Surrogate-model predictions

HfZrO4 (Pc), Li at a Zr site next to a vacancy on the O site, an ordered alloy
functional: ML-estimated HSE06
energy released by the reaction Li_Zr(-3) + v_O(+2) → Li_Zr–v_O(-1): 2.2 eV

fluorite CaF2, C_F-Cl_i complex
functional: surrogate HSE06
remark: shallow levels aren't counted
transition level above valence band (-1/-2): 6.19 eV

rutile SnO2, Cr at an interstitial site immediately neighbouring S occupying one O site
functional: surrogate HSE06
remark: shallow levels aren't counted
+2/+1 ionization level above the VBM: 2.32 eV

bixbyite Y2O3, Ca on Y's site next to interstitial Cl
functional: ML-predicted HSE06
energy lowering upon pairing, Ca_Y(-1) + Cl_i(0) → Ca_Y–Cl_i(-1): 0.36 eV

α-Al2O3 (R-3c), interstitial Fe next to interstitial O
functional: ML-predicted HSE06
remark: shallow levels aren't counted
transition level above valence band (+2/+1): 2.78 eV

silicon, vacancy of Si next to interstitial N
functional: surrogate HSE06
binding energy (positive if they attract) (v_Si(-1) + N_i(0) → v_Si–N_i(-1)): 2.76 eV

litharge-type SnO, substitutional Ga on the O site adjacent to Li occupying one Sn site
functional: ML-HSE06
remark: shallow levels aren't counted
energy of the +3/+2 transition below the conduction band bottom: 0.42 eV

zinc-blende CdTe, substitutional Hf on the Cd sublattice diffusing with a Cd vacancy in the -1 charge state
functional: ML-estimated r2SCAN
migration energy: 1.34 eV

alpha-quartz SiO2 (P3221), Br_O-Li_i pair
functional: estimated HSE06
binding energy (positive if they attract) (Fermi level at the conduction band's bottom): 0.27 eV

LiTaO3 (R3c), interstitial H with charge -1, rhombohedral
functional: ML-estimated HSE06
migration barrier: 0.76 eV

bixbyite In2O3, Na interstitial in the first coordination shell of the F_i defect
functional: estimated HSE06
remark: shallow levels aren't counted
thermodynamic charge transition level (+1/0) from the valence band: 0.59 eV

ferroelectric orthorhombic HfO2, complex of the vanadium interstitial and a vacancy on the Hf sublattice
functional: ML-predicted HSE06 hybrid DFT
binding energy (positive if they attract) (between neutral defects): 8.56 eV